{"compound": "Si₂NiAs₂", "space_group": "P6₃/mmc, No. 194", "method": "ML-r²SCAN", "resistivity ρ at 300 K [micro-ohm cm]": 27}
{"compound": "amorphous B50Ta41Hf9 oxide", "method": "ML-r2SCAN+rVV10", "remark": "a learned potential made the glass", "energy of formation ΔEf [eV atom⁻¹]": -2.8}
{"compound": "Sr₃Ga₃Al", "space_group": "Imm2, No. 44", "system": "(132) surface", "method": "ML-r2SCAN+rVV10", "work function φ [eV]": 3.1}
{"compound": "V₆PtAu", "space_group": "Pm3̄, No. 200", "method": "ML-r²SCAN", "Drude plasma frequency [eV]": 2.2}
{"compound": "MnFe(AsO₃)(SeO₃)", "space_group": "R3, No. 146", "system": "(0001) surface", "method": "ML-r2SCAN+U+rVV10", "surface energy per unit area [J m⁻²]": 0.3}
{"compound": "CaCe₂N₃", "space_group": "P6₃/mmc, No. 194", "system": "(101̄0) surface", "method": "ML-BEEF-vdW, on RPBE's structures", "ΔE_ads of H* (DFT, BEEF-vdW) [eV]": -0.7}
{"compound": "LaCoCuGe₂", "space_group": "I4̄m2, No. 119", "method": "ML-r²SCAN", "shear elastic modulus [GPa]": 62}
{"compound": "BaScCo₃Cu₅Ni₆", "space_group": "P3̄m1, No. 164", "method": "ML-r²SCAN", "shear elastic modulus [GPa]": 46}
{"compound": "SrMg₂N₂ (101̄1) (P3̄m1) deposited on SrPd₂ (110) (Fd3̄m)", "method": "ML-r2SCAN+rVV10", "remark": "this method failed a lab check", "work of separation (WoS) [J m⁻²]": 1.6}
{"compound": "ordered Mg₀.₅Cd₀.₅S", "space_group": "Pmn2₁, No. 31", "method": "ML-r2SCANh", "optical permittivity ε_opt": 4.4}
{"compound": "C26H19Si3O6", "space_group": "C2", "method": "ML-r2SCAN+rVV10", "hole effective mass [mₑ]": 10}
{"compound": "Sr", "space_group": "Im-3m", "system": "dilute Cu solute", "method": "ML-r²SCAN", "solution energy E_sol (elemental solute reference) [eV]": 0.9}
{"compound": "BaSi on ZnO(000-1)", "method": "ML-r²SCAN", "specific interfacial energy [J m⁻²]": -2.8}
{"compound": "A15 Nb", "system": "(111) surface", "method": "ML-r2SCAN+rVV10", "work function φ [eV]": 3.8}
{"compound": "Re₃Ge₇", "space_group": "Cmcm, No. 63", "system": "(112) surface", "method": "ML-r²SCAN", "work function φ [eV]": 4.6}
{"compound": "amorphous Ni63N17H20 at 1.816 g/cm³", "method": "ML-r2SCAN+rVV10", "remark": "a learned potential made the glass", "energy of formation ΔEf [eV atom⁻¹]": 0.2}
{"compound": "Mn₂As₄IrRh", "space_group": "P4/mbm, No. 127", "system": "(201) surface", "method": "ML-r²SCAN", "work function φ [eV]": 4.7}
{"compound": "ReO₃ in contact with O-terminated diamond (001)", "method": "ML-r2SCAN with HSE06 band edges", "remark": "this method failed a lab check", "n-type barrier height [eV]": 3.0}
{"compound": "C₁₁H₉CuN₂O₆V", "space_group": "P1̄, No. 2", "method": "ML-r2SCAN+rVV10", "bulk modulus K [GPa]": 22}
{"compound": "YGe (010) (Cmcm) deposited on AlTaO₄ (010) (Pbcn)", "method": "ML-r2SCAN+rVV10", "remark": "this method failed a lab check", "work of separation (WoS) [J m⁻²]": 1.6}
{"compound": "ordered Hf₁.₅Zr₁.₅GeN₂", "space_group": "P4/mmm, No. 123", "system": "(221) surface", "method": "ML-GGA-PBEsol", "work function φ [eV]": 3.3}
{"compound": "KAgZn₂Bi₂Se₆", "space_group": "I222, No. 23", "system": "temperature: 300", "method": "ML-r²SCAN", "direction-averaged phonon thermal conductivity of the isotopically pure crystal at room temperature from the Boltzmann transport equation with r2SCAN [W/m-K]": 0.4}
{"compound": "C₁₆H₁₆O₂", "space_group": "P2₁/c, No. 14", "method": "ML-r2SCAN+rVV10", "hole effective mass [mₑ]": 6}
{"compound": "V12BaSi3", "space_group": "Pmmm", "system": "(101) surface", "method": "ML-r²SCAN", "work function φ [eV]": 3.4}